According to ML-r2SCAN, the (21-34) surface of EuSc(BO3)2 (R-3) has an adsorption energy of F by r2SCAN of 0.58 eV.
According to ML-r2SCAN+U, Li₄CoRuO₆ (C2) has a hole mass of 6.2 m_e.
At the ML-HSE06 level, a vacancy on the Te sublattice in NaGa₃Te₅ (Cmmm) (remark: further charges may be stable) shows a transition level above valence band (+1/0) of 0.50 eV.
According to ML-r2SCAN, glassy Ge₀.₂₅Si₀.₂₈Te₀.₄₇ (remark: a learned potential made the glass) has a static dielectric constant of 17.1.